Machine-learning estimates for possibly hypothetical materials (not calculations):

InAs/In$_x$Ga$_{1-x}$As (x = 0.8125) heterojunction, pseudomorphic on InAs$_{0.75}$P$_{0.25}$(001)
functional: ML-HSE06 + spin-orbit coupling
remark: this method failed a lab check
valence band offset of InAs with respect to In$_{0.8125}$Ga$_{0.1875}$As: 0.0 eV

ScAl$_5$Se$_3$S$_6$ (P6$_3$cm)
functional: ML-r2SCAN+rVV10, without spin-orbit coupling, averaged at 300 K, over all directions
direction-averaged hole mass: 1.4 m_0